Rough figures, taken from calculations and perturbed at random

{"formula": "α-quartz SiO2", "case": "Mg_Si substitution", "xc": "approximate HSE06", "remark": "the host may rearrange around Mg_Si(0)", "position of the 0/-1 level above the VBM [eV]": 2.29}
{"formula": "monoclinic HfO2", "sg": "P21/c", "case": "Ca_Hf-Sr_Hf complex", "xc": "approximate HSE06", "binding energy at E_F = the conduction band's bottom [eV]": -0.67}
{"formula": "4H-SiC", "sg": "P63mc", "case": "O_C-Si_C complex", "xc": "approximate HSE06", "binding energy (Fermi level at the conduction band's bottom) [eV]": 1.42}